Estimates, from a fitted model

Columns: ML-estimated melting point [kelvins]; ML-estimated mean atomic volume [Å³]
MnGaIr is 1553, 14.3
BeGa2Se4 is 1376, 22
K3LaI6 is 825, 46
LiFeTe2 is 1020, 24
ZnGa2GeTe6 is 974, 31
WMg2 is 1401, 19.1
La3Al2 is 1225, 29
Fe2TiBr8 is 593, 29
BPtGe is 1220, 13.0
CaTiFe2SO9 is 1349, 12.2
Zn3Re2SiO12 is 1185, 13.4
Lu5Au3 (space group I4/mcm, #140) is 1689, 24
FeNi2 is 1661, 11.3
Hg0.17Zn0.83H is 540, 12.1
EuPt is 1849, 24
ScSn is 1707, 23